Surrogate-model predictions

Formula & Case & Functional & Remark & Result \\
\hline
4H-SiC & boron substituting for silicon next to magnesium substituting for silicon & surrogate HSE06 & shallow levels aren't counted & E(0/-) - E$_{VBM}$ 0.7 eV \\
monoclinic Ga$_{2}$O$_{3}$ & molybdenum substituting for gallium next to sulfur substituting for oxygen & ML-estimated HSE06 & shallow levels aren't counted & E(5+/3+) - E$_{VBM}$ 0.88 eV \\